| Crystal | Space group | Theory | Stiffness coefficient c44 [GPa] |
|---|---|---|---|
| La3GaFe7Sn | P4/m | ML-DFT-r2SCAN | 35.2 |
| Y40Ga32CuAg7 | P21/m | ML-DFT-r2SCAN | 47.8 |
| Te6Ga2P | P-62m, hexagonal | ML-DFT-r2SCAN | 12.4 |
| Zn32Ag4Pt9Au3 | Fmmm, orthorhombic | ML-DFT-r2SCAN | 36.5 |
| InNiIrSi2 | I-4m2, tetragonal | ML-DFT-r2SCAN | 57.3 |
| MnPd5Al6 | Immm, orthorhombic | ML-DFT-r2SCAN | 90.5 |
| NaSbF6 | Fm-3m | ML-DFT-r2SCAN | 3.0 |
| wolframite-type NaScW2O8 | - | ML-DFT-r2SCAN | 49.3 |